Source of all values: a machine-learned model estimating the named method's output, not calculations or measurements. Some random noise has been added.

Going by ML-HSE06, the neutral-state binding energy for the nearest-neighbour pair of one Pd atom in an interstitial position and one F atom in place of a host Ge atom in SiGe, ordered as zinc blende (the real alloy is random) should be 2.4 eV.
Q: What is the ML-HSE06 pair binding energy (energy of the isolated neutral defects minus that of the neutral pair) for Y on the Si sublattice and an interstitial O atom in adjacent positions in the SiGe, ordered as zinc blende (the real alloy is random) lattice? A: about 1.5 eV.
The full dissociation energy (cost of separating the cluster into a vacancy and individual dopants, all neutral) that ML-HSE06 assigns to the dopant-decorated vacancy TeGeV in silicon is about 3.4 eV.
Note on an interstitial O atom and the Mn-on-Ge substitution side by side in Ge (Fd-3m): pair dissociation energy (energy needed to split the neutral pair into isolated neutral defects) with ML-HSE06 is 1.1 eV.
ML-HSE06 predicts the neutral-pair binding energy for SiGe with interstitial O sitting right next to the Zn_i defect to be 1.04 eV.
System: Se on a host lattice site next to Sn on the Ge sublattice in germanium; functional: ML-HSE06; binding energy (drop in energy from two distant neutral defects to one neutral pair): 0.9 eV.
ML-HSE06 puts the vacancy-dopant cluster binding energy (amount by which the neutral cluster lies below all its isolated neutral parts) for a vacant site bordered by three N in substitutional positions in silicon at 7.4 eV.
For reference, the ML-HSE06 interstitial trapping energy for one Cl atom in an interstitial position held at the vacancy-dopant cluster Zn4V in Ge (Fd-3m) (remark: all defects neutral) is 5.2 eV.
Within the ML-HSE06 approximation, the neutral complex binding energy for the P-on-Ge substitution next to a single Na interstitial in SiGe, ordered as zinc blende (the real alloy is random) takes the value 0.3 eV.
Property: interstitial trapping energy; system: the defect in Si (Fd-3m) made by adding an interstitial Al atom to the vacancy-dopant cluster TeV (remark: all defects neutral); ML-HSE06 value: 5.11 eV.
Note on the first-neighbour pair formed by the Sn_Si substitutional defect and Au at an interstitial site in silicon: pair stabilization energy (energy saved by combining two neutral defects into a neutral complex) with ML-HSE06 is 0.6 eV.
For an extra Ta atom between lattice sites added to a vacancy whose nearest neighbours include one Se in Ge (Fd-3m), we find the ML-HSE06 attachment energy (one extra neutral interstitial joining a neutral cluster, positive if bound) to be 2.83 eV.
For reference, the ML-HSE06 association energy (energy released on pairing, with all species neutral) for a single Na atom replacing Si adjacent to the La-on-Si substitution in SiGe is about 1.4 eV.
